{"compound": "V4W3Ir", "space_group": "P4/mmm, tetragonal", "method": "ML-r2SCAN", "shear modulus μ [GPa]": 113}
{"compound": "Ag5Au4Zn4", "space_group": "I4/m, tetragonal", "method": "ML-r2SCAN", "predicted band gap Eg [eV]": 0.00}
{"compound": "Ca3Sc2TeO9", "space_group": "P6_3mc, hexagonal", "method": "ML-r2SCAN", "ion-clamped dielectric constant": 3.68}
{"compound": "a-Ga23Si7Te22S48 (at.%)", "method": "an ML model of a learned potential", "ρ [g/cm3]": 3.64}
{"compound": "Y2Tc2O7", "space_group": "Fd-3m, cubic", "system": "at 300 K", "method": "ML-r2SCAN", "κL (isotopically pure) [W/m-K]": 4.0}
{"compound": "HgInAsSe", "space_group": "R3m", "method": "ML-r²SCAN+rVV10", "remark": "without LO-TO splitting", "highest optical phonon frequency at Γ [1/cm]": 217}
{"compound": "Gd2Ni3Si", "space_group": "R-3m, rhombohedral", "method": "ML-r2SCAN", "bulk modulus [GPa]": 124}
{"compound": "BaSiN2", "space_group": "Cmce, orthorhombic", "system": "In atom occupying a Si lattice site", "method": "ML-HSE06", "remark": "further charges may be stable", "(0/−1) CTL above the VBM [eV]": 0.62}
{"compound": "Hf", "space_group": "P63/mmc", "system": "dilute Co solute", "method": "ML-r2SCAN", "solution enthalpy referenced to the pure solute element [eV]": 1.07}
{"compound": "Cr(110) on MgCO3(10−14)", "method": "ML-r²SCAN+rVV10 with HSE06 band edges", "n-type barrier height [eV]": 2.33}
{"compound": "Ca4V3CuO9", "space_group": "P4/mbm, tetragonal", "method": "ML-r2SCAN", "predicted band gap Eg [eV]": 0.00}
{"compound": "ordered Ge0.75Si0.25O2(010)", "space_group": "Immm, orthorhombic", "method": "ML-r2SCAN", "ionisation energy [eV]": 8.21}
{"compound": "amorphous Si56Sr23Al21 oxide", "method": "an ML model of a learned potential", "ρ [g/cm3]": 2.91}
{"compound": "film of Ru on BAs(110)", "method": "ML-r2SCAN", "interfacial energy [J m-2]": 1.54}
{"compound": "amorphous Si64Ba26Al10 oxide", "method": "ML-r²SCAN+rVV10", "remark": "a learned potential made the glass", "ρ [g/cm3]": 3.36}
{"compound": "amorphous Mo66Nb28Al6 oxide", "method": "ML-r²SCAN+rVV10", "remark": "a learned potential made the glass", "modulus of elasticity in tension [GPa]": 44.8}